Cs2Zn3O4 (Ibam) by ML-DFT-r2SCAN -> predicted E<sub>gap</sub> 2.63 eV
SnCe<sub>3</sub>O<sub>8</sub> (010) surface (Immm), from the bulk band edges by ML-DFT-r2SCAN -> ionisation energy 6.69 eV
amorphous SiO2/HfO2 with an oxide layer of 50% La and 50% Tm by ML-DFT-r2SCAN (remark: a learned potential made the glass; this method failed a lab check; the HfO2 is largely crystalline) -> ΔV<sub>T</sub> -0.456 V
V<sub>4</sub>Tl<sub>9</sub>Rb<sub>3</sub>Te<sub>16</sub> (I4cm) by ML-r²SCAN+rVV10 -> effective mass of electrons 4.4 m_e
Ca(BH<sub>4</sub>)<sub>2</sub> (calcium tetrahydroborate) (Pbcn) by ML-DFT-r2SCAN -> effective hole mass 1.81 m_e
NdAlO<sub>3</sub>(01-12) [R-3c]/BiGaO<sub>3</sub>(010) [Pcca] heterostructure by ML-r²SCAN+rVV10 with HSE06 band edges (remark: 4f levels left out) -> valence band offset E<sub>v</sub>(NdAlO<sub>3</sub>) − E<sub>v</sub>(BiGaO<sub>3</sub>) -0.08 eV
CrIn<sub>2</sub>BiO<sub>6</sub> (C2/c) by ML-r²SCAN+U -> effective mass of electrons 1.13 m_e
CaF<sub>2</sub> (calcium difluoride) (Pnma), H<sub>i</sub> center by ML-DD-RSH-CAM (remark: further charges may be stable) -> (1+/0) CTL above the VBM 8.17 eV
Ga2O3 (C2/m), Fe on Ga's site by ML-r²SCAN with HSE06 band edges (remark: further charges may be stable) -> (0/1−) CTL above the VBM 4.02 eV
NdRhO<sub>3</sub>(100) [Pnma]/BAs(110) [F-43m] interface, fit 3 by ML-r²SCAN+rVV10 (remark: this method failed a lab check) -> separation work 2.66 J/m2
amorphous Hf<sub>0.87</sub>La<sub>0.08</sub>Si<sub>0.05</sub>O<sub>1.96</sub> by ML-r²SCAN+rVV10 (remark: a learned potential made the glass) -> elastic modulus 138 GPa
Co4Zn2GaGe (Pmma) by ML-DFT-r2SCAN -> bulk modulus B<sub>0</sub> 164 GPa
apatite-type Ba<sub>5</sub>As<sub>3</sub>O<sub>12</sub>F by ML-DFT-r2SCAN -> static ε<sub>r</sub> 10.2
ZnO (P63mc), interstitial H by an ML model of the study of a defect (r²SCAN, against HSE06's band edges) (remark: further charges may be stable) -> defect formation enthalpy at mid-gap E<sub>F</sub> under the growth conditions most favourable to the defect 0.61 eV
Li6Cu5MoO9 (P-6) by ML-DFT-HSE06 -> predicted E<sub>gap</sub> 1.28 eV
MgAg<sub>2</sub>GeS<sub>4</sub> (I-42m) by ML-DFT-HSE06 -> formation energy from the elements -0.66 eV atom⁻¹